Compound; Space group; System; Functional; Remark; Result
ScCoSb (10-11); R3m; -; ML-r²SCAN; -; surface energy 1.28 J m⁻²
scandium(III) fluoride; Cmcm; missing fluorine atom; ML-r2SCAN with HSE06 band edges; further charges may be stable; trap level E_t − E_v (0/−1) 8.21 eV
amorphous Ta0.7B0.3O2.2 on monolayer WSe2; -; -; ML-r2SCAN with hybrid band edges; "a learned potential made the glass; this method failed a lab check"; conduction-band offset ΔE_c (barrier for electrons) 0.31 eV
CdAl2SnSb4; I-4; -; ML-HSE06; -; predicted band-gap energy 0.86 eV
AgMg2InS4; Cm; -; ML-r²SCAN; -; low-frequency dielectric constant 8.3
V3Ge/germanium(001); -; -; ML-r2SCAN with HSE06 band edges; this method failed a lab check; E_c − E_F at the interface 0.61 eV
Tl2PtF4; P-1; -; ML-r²SCAN; -; shear elastic modulus 7.1 GPa
Ba6La3Ag3Te11S; P-1; -; ML-r2SCAN+rVV10; -; predicted band-gap energy 1.34 eV
a-Te-Se-In (28 at.% Se and 22 at.% In, balance Te); -; -; ML-r2SCAN+rVV10; a learned potential made the glass; formation energy per atom -0.22 eV per atom
antimony(V) fluoride; P63/mmc; -; ML-r2SCAN+rVV10; without LO-TO splitting; highest optical phonon frequency at Γ 747 cm⁻¹
LaNd3Cu13P7; Pm; -; ML-r2SCAN, quasi-harmonic to first order; -; mean linear thermal expansion coefficient at 300 K from r2SCAN 15.0 10⁻⁶/K
Mg4GeN4 (100); P1; from the bulk band edges; ML-HSE06; -; ionization energy 5.07 eV